# Properties predicted by machine learning for real and hypothetical materials (not simulated directly)

When rhombohedral K1 Ni2 Se3 [R-3m] is calculated with ML-r2SCAN+rVV10 and r2SCAN, the 44 component of the elastic stiffness tensor in Voigt notation is 10.8 GPa.
When monoclinic F12 Li5 Sn2 [C2/m] is calculated with ML-r2SCAN+U, the width of the widest forbidden frequency range between phonon bands is 7 1/cm.
When CeCa2 [Fd-3m] is calculated with ML-DFT (r2SCAN), the small-sphere absorption in water over the 400–700 nm range is 38.8 μm²/μm³.
We ran ML-r2SCAN with HSE06 band edges on the oxygen self-interstitial in cubic Ba1 O6 P2 [Pa-3] (remark: further charges may be stable) and found that its (0/-) level's depth below the conduction band minimum is 4.26 eV.
We ran ML-DFT (r2SCAN) on hexagonal Al3 Ni2 Pt6 Yb2 [P-6m2] and found that its ν is 0.323.
When Sr2In7SbPd10Au2 [C2] is calculated with ML-DFT (r2SCAN), the rms band velocity at the Fermi level is 5.03 ×10⁵ m/s.
When orthorhombic Al1 Ge3 Sc2 [Pmm2] is calculated with ML-DFT (r2SCAN), the real relative permittivity (n² − k²) at 633 nm is -1.5.
When ScNi2RhB [P4/mmm] is calculated with ML-DFT (r2SCAN), the minimum plasma frequency is 3.38 eV.
When rhombohedral As3 Bi1 Ga4 Y8 [R-3m] is calculated with ML-r2SCAN+rVV10, the product of resistivity and electron mean free path along the most favourable axis is 27.2 ×10⁻¹⁶ Ω m².
We ran ML-DFT (r2SCAN) on tetragonal Ag1 Au3 Ge4 La2 [P-4m2] and found that its 13 component of the elastic stiffness tensor in Voigt notation is 86 GPa.
We ran ML-r2SCAN+rVV10 on rhombohedral SrSn2As2(0001)/tetragonal Ba2OTe(001) and found that its interfacial dipole is 0.44 eV.
We ran ML-r2SCAN shifted to the HSE06 gap on Li2Ba2NpS5 [C2/m] and found that its optical constant n at 589 nm is 2.31.